Predictions of a model fitted to DFT for known or invented materials:

According to an ML model of the study of adsorption in HSE06 (starting from r²SCAN's structures), the (11-20) surface of MgPd6Al8 in R-3 has an energy of hydrogen adsorption with the Heyd–Scuseria–Ernzerhof (HSE06) functional of -0.27 eV.
According to ML-RPBE, the (310) facet of La₆MgCu in I4/mmm has an E_ads(S) from RPBE of -3.45 eV.
According to an ML model of the study of adsorption in HSE06 (starting from r²SCAN's structures), the (100) facet of MnSiO₄ in Cmmm has an energy of adsorption of H₂O from the Heyd–Scuseria–Ernzerhof (HSE06) functional of -1.33 eV.
According to an ML model of the study of adsorption in HSE06 (starting from r²SCAN's structures), the (105) facet of Mg₁₀Sc₅Ni₃Ag₂Se in P4/mmm has an energy of sulfur adsorption with the Heyd–Scuseria–Ernzerhof (HSE06) functional of -3.15 eV.